These calculated values have been blurred a little, so none is exact.

Evaluating the unrelaxed work of separation for Mo3Ag on amorphous Al2O3 (remark: a learned potential made the glass) with approximate DFT-r2SCAN gives about 0.75 J/m².
The approximate r2SCAN+rVV10 data give the unrelaxed work of separation for the Td-WTe2/1L GaS junction as about 0.10 J/m².
For the Re(0001)/1L MoS2 junction, the unrelaxed work of separation expected from approximate r2SCAN+rVV10 is about 1.62 J/m².
We report the approximate DFT-r2SCAN unrelaxed work of separation for Ti3Ag on amorphous HfO2 (remark: a learned potential made the glass) as 3.2 J/m².
In this work, the unrelaxed work of separation for largely disordered Ba on amorphous HfSiO4 with 7 O/nm² between them (remark: a learned potential made the glass) at the approximate DFT-r2SCAN level is about 2.51 J/m².
Turning to the W(110)/1L SnSe2 junction (remark: the sheet didn't stay whole), the approximate r2SCAN+rVV10 unrelaxed work of separation amounts to about 6.12 J/m².
Estimated unrelaxed work of separation for a crystalline CrTi gate on a-ZrO2 (remark: a learned potential made the glass) (approximate DFT-r2SCAN): 4.49 J/m².
Evaluating the unrelaxed work of separation for MoTi on amorphous SiO2 (remark: a learned potential made the glass) with approximate DFT-r2SCAN gives 2.40 J/m².
Q: What is the approximate r2SCAN+rVV10 unrelaxed work of separation for the Sc(0001)/1L SnS2 junction (remark: the sheet didn't stay whole)? A: 9.6 J/m².
Our approximate r2SCAN+rVV10 estimate of the unrelaxed work of separation for the CoSi2(111)/1L WS2 junction is 0.1 J/m².
The approximate DFT-r2SCAN value of the unrelaxed work of separation for a largely disordered AgZr gate on a-Al2O3, with 2 interfacial O atoms per nm² (remark: a learned potential made the glass) is 2.79 J/m².
